Output of a DFT surrogate for possibly hypothetical materials:

| Compound | Symmetry | Case | Functional | Remark | Result |
|---|---|---|---|---|---|
| Ca₂In₂NZn₂ (101) | No. 141 | - | ML-DFT-r2SCAN | - | surface energy 0.9 J m-2 |
| Ag₆Ge₄P₁₂Si₆Te | No. 217 | - | ML-DFT-HSE06 | - | predicted energy gap 1.3 eV |
| Al₂AuHgMn₂Zn₂ | No. 119 | - | ML-DFT-r2SCAN | - | formation energy from the elements -0.1 eV atom⁻¹ |
| InScTe₃ | No. 36 | Sn_In center, in the growth that favours it most | ML-r²SCAN+rVV10 with HSE06 band edges | further charges may be stable | E_form (E_F at midgap) 0.5 eV |